Output of a DFT surrogate for possibly hypothetical materials

The (0 0 1) face of WMgCaBaO6 (P1, No. 1) was studied in ML-r2SCAN, where its γ_surf equals 1.15 J m-2.
Within ML-r2SCAN, the (001) surface of Fe8Ge3Te9As13Pt3 (P-1) is found to have a γ_surf of 0.69 J m-2.